Output of a DFT surrogate for known or invented materials:

tetragonal Cs7Na6Ca2Zn16Pb (space group P4/mbm)
functional: ML-r2SCAN
bulk modulus: 15.9 GPa

P6_3mc InN(10-10)/P6_3mc ZnS(0001)A [4H polytype] interface
functional: ML-r2SCAN+rVV10
remark: this method failed a lab check
work of separation: 1.49 J/m²

Hg dissolved in Ru at 600 K
functional: ML-r2SCAN
free energy of segregation to grain boundaries: -0.90 eV

amorphous (Hf0.64Si0.23Ti0.13)O2
functional: ML-r2SCAN+rVV10
remark: a learned potential made the glass
formation energy: -3.48 eV/atom

tetragonal TlNdTe4 (thallium neodymium telluride) (space group P4/nbm)
functional: ML-r2SCAN+rVV10
remark: 4f levels left out
estimated band gap: 0.31 eV

monolayer SnS on Nb2CS2
functional: ML-r2SCAN+rVV10 with HSE06 band edges
remark: this method failed a lab check
electron barrier: 1.90 eV

GaAs0.0625Sb0.9375/In0.0625Al0.5625Ga0.375As0.4375Sb0.5625 on InP(110)
functional: ML-HSE06+SOC
remark: this method failed a lab check
electron barrier from the first layer into the second: 0.21 eV

CsMgBaSiP3 (space group R3)
functional: ML-HSE06
estimated band gap: 1.76 eV